Estimates, from a fitted model

ML-estimated Youngs modulus [gigapascals]
NaLu2MnPO7 140
CeFe2Si2 180
Ti0.12V0.88C 470
Ti6GaSiO4 240
NiH4N2O8 42
Al0.72Ga0.08Au6.32N0.88 75
Nd(InO2)3 160
Zr3Si0.78Ge0.22C2 290
Zr3Al0.34Si1.66 210
Mg2.99Y0.01Si1.5Bi0.5 80
Gd2Sn0.16Zr1.84O7 220
V0.6Ti0.4Ni1.52Al5 190
Zr0.25Nb0.75B2 (P6/mmm) 541
Hf4CoC5N3 290
Fe3C8 280
Hf0.58Nb0.42B2 555